ZnTiO3(10-14) [R-3] covered by ScS(100) [Fm-3m] | ML-r2SCAN+rVV10 with HSE06 band edges (remark: this method failed a lab check) | electron barrier: 0.57 eV
Rb2PtC2(10-10) [P-3m1] covered by W2C(111) [Pbcn] | ML-r2SCAN+rVV10 with HSE06 band edges (remark: this method failed a lab check) | electron barrier: 0.16 eV
P63/mmc V2AlC(0001) on Fm-3m KI(100) | ML-r2SCAN+rVV10 with HSE06 band edges (remark: this method failed a lab check) | electron barrier: 0.63 eV
AlGaN2(010) [Pmc2_1] [wurtzite (10-10)] covered by BaNbO3(100) [Pm-3m], lattice match 2 | ML-r2SCAN+rVV10 with HSE06 band edges (remark: this method failed a lab check) | electron barrier: 1.50 eV
P63/mmc Hf(0001) on Pnnm PtO2(110) | ML-r2SCAN+rVV10 with HSE06 band edges (remark: this method failed a lab check) | electron barrier: 0.88 eV
SiC(110) [F-43m] covered by Ni3Ge(100) [Pm-3m] | ML-r2SCAN+rVV10 with HSE06 band edges (remark: this method failed a lab check) | electron barrier: 0.72 eV
ZnPdF6(01-12) [R-3] covered by ZrB2(0001) [P6/mmm] | ML-r2SCAN+rVV10 with HSE06 band edges (remark: this method failed a lab check) | electron barrier: 0.88 eV
Fd-3m LaPt2(110) on F-43m GaP(110) | ML-r2SCAN+rVV10 with HSE06 band edges (remark: this method failed a lab check) | electron barrier: 1.31 eV
NdBO3(100) [Pnma] covered by AuSn4(110) [Ccce] | ML-r2SCAN+rVV10 with HSE06 band edges (remark: this method failed a lab check; 4f levels left out) | electron barrier: 2.81 eV
Im-3m Fe(100) on P42/mnm ZnF2(100) | ML-r2SCAN+rVV10 with HSE06 band edges (remark: this method failed a lab check) | electron barrier: 1.34 eV
I41/amd Mo2N(001) on F-43m InAs(110) | ML-r2SCAN+rVV10 with HSE06 band edges (remark: this method failed a lab check) | electron barrier: -0.31 eV
BaTe2(112) [I4/mcm] covered by ScSb(100) [Fm-3m] | ML-r2SCAN+rVV10 with HSE06 band edges (remark: this method failed a lab check) | electron barrier: 0.74 eV